Estimated by a model fitted to DFT

## P4/mmm MnPd (110) grown on Fm-3m Ag (110)
surrogate r2SCAN+rVV10 results
ideal work of separation: 2.38 J m⁻²